According to ML-DFT (r2SCAN), the (010) surface of Zr2CuSi in P2_1/m, No. 11 has a work function of 3.47 eV. According to ML-hybrid DFT (HSE06), MgNiF6 in R-3, No. 148 has an electronic permittivity of 2.75.